Machine-learning estimates, not calculations

| formula | theory | remark | work of separation W_sep [J m-2] |
|---|---|---|---|
| InBi(001)/HfC(100) | estimated r2SCAN+rVV10 | - | 0.75 |
| Ta4N5(100)/InSiTe3(0001) | estimated r2SCAN+rVV10 | this method failed a lab check: work of separation | 1.33 |
| Co2MnGe(100)/InGaN2(100) [wurtzite (11-20)] | estimated r2SCAN+rVV10 | this method failed a lab check: work of separation | 3.09 |
| Nb3Au(100)/PbTe(100) | estimated r2SCAN+rVV10 | this method failed a lab check: work of separation | 1.94 |
| GaP(110)/YNiSb(110) | estimated r2SCAN+rVV10 | - | 1.48 |
| LaPb3(110)/Cu(100) | estimated r2SCAN+rVV10 | - | 1.88 |
| Pm-3m ZrIr3(111) on R-3m Cs2O(0001) | estimated r2SCAN+rVV10 | this method failed a lab check: work of separation | 0.69 |
| CaTi2O4(001)/ZnO2H2(001) | estimated r2SCAN+rVV10 | this method failed a lab check: work of separation | 1.7 |
| Au(111)/TiAl-terminated Ti3AlC(111) interface | estimated r2SCAN+rVV10 | this method has passed no lab check, and failed one on pairs that react | 3.47 |
| MoB(001)/NaScO2(10-14) | estimated r2SCAN+rVV10 | this method failed a lab check: work of separation | 1.63 |
| FePt(001)/Ru2Si(001) | estimated r2SCAN+rVV10 | - | 4.41 |
| TmIn3(111)/ZrRu(100) | estimated r2SCAN+rVV10 | - | 3.44 |
| CuAu3(110)/CaF2(110) | estimated r2SCAN+rVV10 | this method failed a lab check: work of separation | 0.73 |
| P213 RhSi(110) on P-3m1 HfS2(0001) | estimated r2SCAN+rVV10 | this method failed a lab check: work of separation | 0.45 |
| Pb(111) on Ta3N5(110) (pseudobrookite structure) | estimated r2SCAN+rVV10 | this method failed its lab check | 0.82 |
| P6/mmm MgB2(10-10) on Cmcm Pd3S(110) | estimated r2SCAN+rVV10 | - | 3.8 |